Estimated by a model fitted to DFT

{"formula": "alpha-quartz GeO2", "case": "complex formed by a W substitutional on Ge and a Ge monovacancy", "xc": "estimated DFT-HSE06", "pairing energy for Fermi level at the host's own trapped hole's level (energy cost of separating the pair) [eV]": 1.42}
{"formula": "cubic Y2O3", "sg": "No. 206", "case": "complex formed by a H interstitial and a H interstitial", "xc": "ML-DFT-HSE06", "remark": "shallow levels aren't counted", "(+2/0) defect level below the bottom of the conduction band [eV]": 2.73}
{"formula": "bixbyite In2O3", "case": "complex formed by a Be substitutional on In and an Y substitutional on In", "xc": "ML-predicted DFT-HSE06", "pairing energy for (Be_In-Y_In) (q = -1) formed from Be_In (q = -1) + Y_In (q = 0) (energy cost of separating the pair) [eV]": 0.19}
{"formula": "corundum (Al2O3)", "case": "complex formed by a Be substitutional on Al and an O monovacancy", "xc": "estimated DFT-HSE06", "remark": "shallow levels aren't counted", "(0/-1) defect level above the top of the valence band [eV]": 5}
{"formula": "α-quartz SiO2", "sg": "No. 154", "case": "complex formed by a Be interstitial and a vanadium interstitial", "xc": "estimated DFT-HSE06", "pairing energy for Fermi energy at the conduction band edge (energy cost of separating the pair) [eV]": 0.93}
{"formula": "GaAs", "case": "interstitial S (S_i) diffusion, -2 charge state", "xc": "estimated DFT-r2SCAN", "migration barrier [eV]": 1.06}
{"formula": "β-Ga2O3", "sg": "No. 12", "case": "complex formed by a Zn substitutional on Ga and a C interstitial", "xc": "ML-DFT-HSE06", "pairing energy for (Zn_Ga-C_i) (q = +1) formed from Zn_Ga (q = -1) + C_i (q = +2) (energy cost of separating the pair) [eV]": 1.34}
{"formula": "beta-Si3N4", "case": "complex formed by a Br substitutional on N and a N monovacancy", "xc": "surrogate DFT-HSE06", "pairing energy for (Br_N-V_N) (q = -2) formed from Br_N (q = 0) + V_N (q = -2) (energy cost of separating the pair) [eV]": 2.03}
{"formula": "GaN", "case": "complex formed by a N-on-Ga antisite and a Sc substitutional on Ga", "xc": "surrogate DFT-HSE06", "pairing energy for (N_Ga-Sc_Ga) (q = 0) formed from N_Ga (q = 0) + Sc_Ga (q = 0) (energy cost of separating the pair) [eV]": 0.51}
{"formula": "Si", "case": "complex formed by a vacancy and a Ni interstitial", "xc": "surrogate DFT-HSE06", "pairing energy for (V_Si-Ni_i) (q = +1) formed from V_Si (q = +1) + Ni_i (q = 0) (energy cost of separating the pair) [eV]": 1.3}
{"formula": "α-SnO", "case": "complex formed by a Mo substitutional on Sn and a F interstitial", "xc": "ML-DFT-HSE06", "pairing energy for (Mo_Sn-F_i) (q = 0) formed from Mo_Sn (q = +1) + F_i (q = -1) (energy cost of separating the pair) [eV]": 0.43}
{"formula": "diamond-cubic C", "case": "Zr–vacancy pair moving on the C sublattice, neutral", "xc": "ML-estimated DFT-HSE06", "migration barrier [eV]": 10.05}
{"formula": "MgO", "case": "complex formed by a N substitutional on O and a P substitutional on O", "xc": "ML-DFT-HSE06", "pairing energy for neutral defects (energy cost of separating the pair) [eV]": 1.45}
{"formula": "zinc-blende SiGe", "sg": "No. 216", "case": "complex formed by a P substitutional on Si and a Pd substitutional on Ge, modeled as an ordered alloy", "xc": "estimated DFT-HSE06", "remark": "shallow levels aren't counted", "(0/-1) defect level above the top of the valence band [eV]": 0.66}
{"formula": "HfZrO4", "sg": "No. 7", "case": "complex formed by a Li substitutional on Hf and a Ta substitutional on Hf, modeled as an ordered alloy", "xc": "ML-predicted DFT-HSE06", "remark": "shallow levels aren't counted", "(-3/-4) defect level above the top of the valence band [eV]": 5.47}
{"formula": "monoclinic ZrO2", "sg": "No. 14", "case": "complex formed by a F substitutional on O and a Mo substitutional on Zr", "xc": "ML-estimated DFT-HSE06", "pairing energy for neutral defects (energy cost of separating the pair) [eV]": 0.88}
{"formula": "4H-SiC", "case": "interstitial N (N_i) diffusion, +3 charge state", "xc": "ML-DFT-r2SCAN", "migration barrier [eV]": 1.64}
{"formula": "ZnSe", "case": "interstitial Ni (Ni_i) diffusion, +2 charge state", "xc": "ML-predicted DFT-r2SCAN", "migration barrier [eV]": 0.53}
{"formula": "GaP", "case": "complex formed by a Li substitutional on Ga and a Co interstitial", "xc": "ML-DFT-HSE06", "pairing energy for (Li_Ga-Co_i) (q = 0) formed from Li_Ga (q = -1) + Co_i (q = +1) (energy cost of separating the pair) [eV]": 1.05}
{"formula": "InGaZnO4", "sg": "No. 10", "case": "complex formed by a Ba substitutional on Zn and an In monovacancy, modeled as an ordered alloy", "xc": "estimated DFT-HSE06", "pairing energy for Fermi energy at the conduction band edge (energy cost of separating the pair) [eV]": 0.62}
{"formula": "Si2N2O", "sg": "Cmc21", "case": "F on O's site next to interstitial K", "xc": "ML-predicted DFT-HSE06", "remark": "shallow levels aren't counted", "(0/-2) defect level above the top of the valence band [eV]": 6.16}
{"formula": "ZnO", "case": "complex formed by a P substitutional on O and a S substitutional on O", "xc": "ML-estimated DFT-HSE06", "remark": "shallow levels aren't counted", "(+3/+1) defect level above the top of the valence band [eV]": 0.45}
{"formula": "hexagonal BN", "case": "complex formed by an I substitutional on N and a Cu interstitial", "xc": "ML-estimated DFT-HSE06", "pairing energy for (I_N-Cu_i) (q = -1) formed from I_N (q = 0) + Cu_i (q = -1) (energy cost of separating the pair) [eV]": 1.22}
{"formula": "cuprite Cu2O", "case": "interstitial W (W_i) diffusion, +2 charge state", "xc": "ML-DFT-HSE06", "migration barrier [eV]": 0.98}
{"formula": "Rh", "case": "Y–vacancy pair moving on the Rh sublattice", "xc": "ML-predicted DFT-r2SCAN", "migration barrier [eV]": 2.14}
{"formula": "rock-salt TiC", "case": "Cr–vacancy pair moving on the Ti sublattice", "xc": "ML-estimated DFT-r2SCAN", "migration barrier [eV]": 5.06}
{"formula": "AlN", "case": "complex formed by an In substitutional on Al and a H interstitial", "xc": "ML-DFT-HSE06", "pairing energy for (In_Al-H_i) (q = +1) formed from In_Al (q = 0) + H_i (q = +1) (energy cost of separating the pair) [eV]": 0.16}
{"formula": "Ge", "case": "complex formed by a substitutional Au impurity and a substitutional B impurity", "xc": "estimated DFT-HSE06", "remark": "shallow levels aren't counted", "(+1/0) defect level below the bottom of the conduction band [eV]": 0.73}
{"formula": "monoclinic HfO2", "case": "complex formed by a P substitutional on Hf and a P substitutional on Hf", "xc": "ML-DFT-HSE06", "pairing energy for (P_Hf-P_Hf) (q = +2) formed from P_Hf (q = +1) + P_Hf (q = +1) (energy cost of separating the pair) [eV]": 0.73}
{"formula": "HfSiO4", "sg": "No. 141", "case": "complex formed by a Ga substitutional on Hf and a Cl interstitial", "xc": "estimated DFT-HSE06", "remark": "shallow levels aren't counted", "(-2/-4) defect level above the top of the valence band [eV]": 6.81}
{"formula": "ZnTe", "case": "interstitial Sc (Sc_i) diffusion, +3 charge state", "xc": "ML-DFT-r2SCAN", "migration barrier [eV]": 1.15}
{"formula": "ZrSiO4", "sg": "I41/amd", "case": "As migration by the vacancy mechanism, zircon-type, on O's site, paired with a vacancy of O, charge +3", "xc": "ML-estimated DFT-r2SCAN", "migration barrier [eV]": 2.8}